Machine-learning estimates, not calculations

| Compound | Theory | Remark | W_sep [J m⁻²] |
|---|---|---|---|
| P63/mmc NiAs(10-10) on Fm-3m VH2(111) | ML-r²SCAN+rVV10 | - | 1.48 |
| zinc oxide (11-20) (P6_3mc) deposited on lanthanum stannate (100) (Fd-3m) | ML-r²SCAN+rVV10 | - | 1.4 |
| Fm-3m YSe(100) on I4/mmm Bi2O2Se(103) | ML-r²SCAN+rVV10 | this method failed a lab check: work of separation | 1.61 |
| silver(111) (Fm-3m) deposited on copper indium diselenide (103) (I-42d) | ML-r²SCAN+rVV10 | this method failed a lab check: work of separation | 1.24 |
| YZn(110) (Pm-3m) deposited on ZnO2H2(001) (P2_12_12_1) | ML-r²SCAN+rVV10 | this method failed a lab check: work of separation | 2.16 |
| BaPd(111) (Cmcm) deposited on Ba2ZnAs2(110) (Ibam) | ML-r²SCAN+rVV10 | this method failed a lab check: work of separation | 0.77 |
| platinum(100) (Fm-3m) deposited on yttrium phosphide (100) (Fm-3m) | ML-r²SCAN+rVV10 | - | 3.33 |
| yttrium antimonide (100) (Fm-3m) deposited on lithium(100) (Im-3m) | ML-r²SCAN+rVV10 | - | 1 |
| carbon(0001) (P6_3/mmc) deposited on potassium tetrafluoroaluminate (001) (P4/mbm) | ML-r²SCAN+rVV10 | this method failed a lab check: work of separation | 0.16 |
| P6/mmm TiB2(10-11) on Pnma Fe3C(110) | ML-r²SCAN+rVV10 | - | 4.28 |
| Fm-3m Cu(111) on P4/mmm FeNi(001) | ML-r²SCAN+rVV10 | - | 3.39 |
| Rb2PtC2(10-10) (P-3m1) deposited on hafnium oxide (100) (P4_2/nmc) | ML-r²SCAN+rVV10 | - | 0.54 |